Q: What does ML-r2SCANh give for CaMnNbZnPO10 (space group P-1)?
A: The high-frequency dielectric constant is 4.23.

Task: estimate the ML-r2SCAN with HSE06 band edges result for the Cd2SeTe(001)–V3Rh interface (remark: this method failed a lab check).
Answer: Ec − EF at the interface 0.07 eV

Q: What does ML-r2SCAN with HSE06 band edges give for TaNi3 on InP(001) (remark: this method failed a lab check)?
A: The Ec − EF at the interface is 0.41 eV.

Q: What does ML-r2SCAN+U give for Na6Ni2O7 (space group P-1)?
A: The mh* is 8.6 m0.

Q: What does ML-RPBE give for Pd13Sb2 (1 0 -1) (space group P-1)?
A: The surface energy γ is 1.03 J/m^2.

Task: estimate the ML-r2SCAN+rVV10 result for BiTaO2 (space group Pnma).
Answer: formation enthalpy -2.05 eV atom⁻¹

Q: What does ML-r2SCAN+U give for CaYV2O6 (space group P21)?
A: The shear modulus is 96 GPa.

Q: What does ML-DFT-r2SCAN give for CdHfTeS6 (space group P-31c)?
A: The me* is 0.49 m0.

Q: What does ML-r2SCAN and r2SCAN+rVV10 give for Pb2HgMnO6 (space group P-1)?
A: The low-frequency dielectric constant is 23.2.

Q: What does ML-DFT-r2SCAN give for MgAu4Ga (2 0 -1) (space group C2/m)?
A: The surface energy γ is 0.84 J/m^2.

Q: What does ML-r2SCAN+U give for Li5MnCl8 (space group Cmmm)?
A: The mh* is 3.8 m0.

Task: estimate the ML-r2SCAN with HSE06's shift result for amorphous Co72Si28 oxynitride with 38% N (remark: a learned potential made the glass; this method failed a lab check).
Answer: predicted Tauc gap 3.36 eV

Q: What does ML-DFT-r2SCAN give for Na2Ba2In (space group I4/mmm)?
A: The shear modulus is 7.3 GPa.

Q: What does ML-r2SCAN with HSE06's shift give for a-Si0.61Mg0.39O1.38N0.153 (remark: a learned potential made the glass; this method failed a lab check)?
A: The predicted Tauc gap is 5.76 eV.

Q: What does ML-r2SCAN+rVV10 give for one indium and one sulfur atom with their lattice sites swapped in La17In7Se24S7 (space group C2) (charge: 0)?
A: The total energy change on exchanging the positions of two nearby atoms is 2.69 eV.

Task: estimate the ML-DFT-r2SCAN result for Zn2In3 (10-10) (space group P-3m1).
Answer: surface energy γ 0.47 J/m^2

Q: What does ML-DFT-r2SCAN give for Na8As2S (space group C2/m)?
A: The direction-averaged phonon thermal conductivity of the isotopically pure crystal at 300 K from the Boltzmann transport equation with r2SCAN is 0.85 W/m-K.

Task: estimate the ML-DFT-r2SCAN result for CaIrInSn (space group Cmc21).
Answer: K0 79 GPa

Q: What does ML-r2SCAN with HSE06 band edges give for YIn3 on GaAs(001) (remark: this method failed a lab check)?
A: The Ec − EF at the interface is 0.27 eV.

Task: estimate the ML-r2SCAN, from the Fermi surface result for AgBi2IrO6 (space group R3).
Answer: mean intraband plasma frequency 0.74 eV

Task: estimate the ML-DFT-r2SCAN result for the neutral point defect V_Sr in SrSnO3 (space group P-1) (Sr-rich).
Answer: formation enthalpy 10.10 eV

Task: estimate the ML-DFT-r2SCAN result for Pr2O3 (1 0 2) (space group P-421c) (remark: 4f levels left out).
Answer: ionisation energy 4.83 eV

Q: What does ML-r2SCAN+rVV10 on a learned potential's paths give for vacancy-mediated antimony self-diffusion in FeSiSb6 (space group C2/m) (path: the easiest)?
A: The migration energy is 0.83 eV.

Q: What does ML-DFT-r2SCAN give for amorphous Si60Al23La17 oxide (remark: a learned potential made the glass)?
A: The per-atom formation energy is -3.11 eV atom⁻¹.